# ML estimates for possibly hypothetical materials

With ML-r²SCAN, we obtain for the aluminum nitride (0001)/V2B3 interface an interface energy of 3.10 J/m².
Calculations on Li2IrBrCl5 (I4mm) with ML-r²SCAN+rVV10 yield a predicted band gap of 0.00 eV.
Calculations on the (01-1) face of C28H30O2N8Se8S4 (P-1) with ML-r²SCAN+rVV10 yield an ionization potential of 4.91 eV.
Calculations on the hafnium aluminum carbide Hf4AlC2 (Cmcm) with ML-GGA-PBEsol yield a shear modulus of 109 GPa.